# ML estimates for known or invented materials

ordered Cd0.5Zn0.5S [Pmn2_1, orthorhombic] by ML-r2SCAN and r2SCAN+rVV10 => ε_∞ 5.49
Ca8H4I2Pb4Te9 [C2/m, monoclinic] by ML-r2SCAN and r2SCAN+rVV10 => ε_∞ 8.2